At the ML-r²SCAN level, V3WIr4 [Pmmm] shows an ε2^inter(1.25 eV) of 29.

At the ML-r²SCAN level, Ta3Be9Nb2Co2Te4 [P4/mmm] shows an ε2^inter(1.25 eV) of 19.